Learned estimates of DFT results for real and hypothetical materials:

With ML-r2SCAN+rVV10 with HSE06 band edges, we obtain for the Ir(100)/1L-PbI2 contact (remark: this method failed a lab check) an electron injection barrier of 1.03 eV.